Estimates, from a fitted model

# ML-estimated bulk modulus K [gigapascals]; ML-estimated Debye temperature [kelvin]; ML-estimated atomic volume Ω [Å³ per atom]; ML-estimated formation enthalpy [eV/atom]; ML-estimated Young's modulus [GPa]
Br6 Cl2 Na2 Ni3: 20 169 25 -1.08 24.2
CaIn6: 41 163 26 -0.24 38.5
Ba2 S6 Sc1 Ta1: 73 287 24 -1.98 89
Ge3 Ni10 O16: 200 582 9.7 -1.54 223
YbZn2Sn2: 57 215 23 -0.38 59
HoH0.8O1.2: 120 397 11.8 -2.80 167
Pd2 Si1 Y2: 100 258 19.9 -0.98 99
Bi1 Br7 Mn2 Rb2 Te1: 16 133 34 -1.21 20.4
Tm2W2S2O13: 61 300 13.3 -2.36 77
Ge1 O1 Sb2: 35 219 23 -0.59 51
Bi1 S6 Tl9: 24 117 28 -0.35 26.7
Al5 Au2: 110 324 17.4 -0.37 121
Ag2 Mg1 O2 (I4/mmm): 110 276 13.1 -1.29 88
Ca1 F1 Mn1 Sb1: 50 274 21 -1.91 67
Mn2 Sr1 Ti9: 90 328 18.1 -0.04 108
Ge0.74V0.1827P0.0273O2: 72 440 12.8 -2.01 97
Cd1 Sb2 Sr2: 37 211 33 -0.90 53
Ag1 P1: 65 235 19.2 -0.02 65
Cd1 H2: 28 243 12.4 0.17 37.7
Br2 S1: 9 126 31 -0.16 14.5
Fe1.23Co0.77SiSe4: 46 236 21 -0.48 62
Pd2Ta3N: 270 304 14.3 -0.65 271
Al3 Sr2: 43 324 27 -0.27 67
Ga0.94Zn0.06N: 200 617 11.5 -0.71 271